{"compound": "Ca2Sc3Hg3P4F7", "space_group": "P-3m1", "method": "ML-r2SCAN", "high-frequency dielectric constant ε∞": 7.0}
{"compound": "MgGa₂/AlGaN₂(101̄0)", "method": "ML-r2SCAN", "areal energy density of the interface [J/m2]": 1.1}
{"compound": "Mo₄In₉Cr₄Ti₉S₂", "space_group": "P6₃/mmc", "method": "ML-r2SCAN", "shear modulus [GPa]": 61}
{"compound": "C₆H₁₆I₄N₂Pb", "space_group": "P2₁/m", "method": "ML-r²SCAN, quasi-harmonic to first order", "r2SCAN-calculated average linear thermal expansivity at room temperature [ppm/°C]": 24}
{"compound": "CrMnNaTe₃", "space_group": "P6̄c2", "method": "ML-GW (G0W0 from r²SCAN)", "estimated bandgap [eV]": 0.5}
{"compound": "Ba₃H₅Cl", "space_group": "Cmcm", "system": "Clᵢ, under the most favorable growth conditions for the defect", "method": "ML-r²SCAN with HSE06 band edges", "remark": "further charges may be stable", "midgap formation energy [eV]": 2.4}
{"compound": "Sc3IrO", "space_group": "Pm-3m", "method": "ML-PBEsol", "compression modulus [GPa]": 146}
{"compound": "RuAl(110)/HfS₂ monolayer", "method": "ML-r²SCAN+rVV10", "work of adhesion W_adh for rigid separation [J/m2]": 1.6}
{"compound": "GaZn₂AsN₄", "space_group": "P1", "method": "ML-DD-r²SCANH with spin-orbit coupling", "estimated bandgap [eV]": 3.3}
{"compound": "VAlTa₂MgO₁₀", "space_group": "P1̄", "method": "ML-r2SCAN", "clamped-ion permittivity ε∞ computed with the r2SCAN functional": 4.6}
{"compound": "Hg₃ScY₂Cs₃Se₉", "space_group": "P1", "method": "ML-GW (G0W0 from r²SCAN)", "estimated bandgap [eV]": 2.9}
{"compound": "V₂TaKO₈", "space_group": "Pnma", "method": "ML-r2SCAN", "hole effective mass mp* [m_e]": 7}
{"compound": "Cr₆YSi₆", "space_group": "Amm2", "method": "ML-r2SCAN", "plasma frequency ωp [eV]": 1.4}
{"compound": "SrClF", "space_group": "P4/nmm", "method": "ML-r2SCAN", "effective mass of electrons [m_e]": 0.5}
{"compound": "Bi₃Mg₂Ba₂", "space_group": "C2/m", "method": "ML-DD-r²SCANH with spin-orbit coupling", "estimated bandgap [eV]": 0.6}
{"compound": "GaAs/Al0.1875Ga0.8125P on AlAs0.5P0.5(110)", "method": "ML-HSE06+SOC", "remark": "this method failed a lab check", "valence-band offset (GaAs minus Al₀.₁₈₇₅Ga₀.₈₁₂₅P) [eV]": 0.6}
{"compound": "amorphous Ag₉₁Ga₉ (at.%)", "method": "ML-r²SCAN+rVV10", "remark": "a learned potential made the glass", "E-modulus [GPa]": 59}
{"compound": "KB3Se5", "space_group": "Pna21", "method": "ML-r2SCAN", "remark": "without LO-TO splitting", "maximum zone-center phonon frequency (no LO-TO splitting) [1/cm]": 827}
{"compound": "Mo₃Y₂O₁₂", "space_group": "Pbcn", "method": "ML-r2SCAN", "compression modulus [GPa]": 30}
{"compound": "Au₂LiK₃Cl₉", "space_group": "P3̄m1", "method": "ML-r²SCAN+U", "estimated bandgap [eV]": 0.0}
{"compound": "CdCsFrS₂", "space_group": "R3", "method": "ML-r²SCAN and r²SCAN+rVV10", "high-frequency dielectric constant ε∞": 3.8}
{"compound": "amorphous (La₂O₃)₀.₈₈₇(TeO₂)₀.₁₁₃", "method": "ML-r2SCAN", "remark": "a learned potential made the glass", "static dielectric constant": 26}
{"compound": "Pt₃Pd₃Ge₂", "space_group": "Pmmm", "method": "ML-r2SCAN", "ρ(300 K) [μΩ cm]": 42}
{"compound": "La₅Ge₆", "space_group": "Cmmm", "system": "Ge interstitial migration, path: the easiest", "method": "ML-r²SCAN on a learned potential's paths", "migration energy barrier [eV]": 0.5}